Estimated by a model fitted to DFT

According to surrogate r2SCAN+rVV10, vanadium phosphide (10-10) on top of magnesium chloride (0001) (remark: this method failed a lab check: work of separation) has an ideal work of separation of 0.2 J/m^2.
According to surrogate r2SCAN+rVV10, barium hydride iodide (001) on top of boron phosphide (110) has an ideal work of separation of 0.33 J/m^2.
According to surrogate r2SCAN+rVV10, P63/mmc WSe2(0001) on Fddd Ag2SO4(001) has an ideal work of separation of 0.45 J/m^2.
At the surrogate r2SCAN+rVV10 level, Zr<sub>5</sub>Si<sub>3</sub>(10-10) on top of LaPt<sub>2</sub>(100) shows an ideal work of separation of 3.23 J/m^2.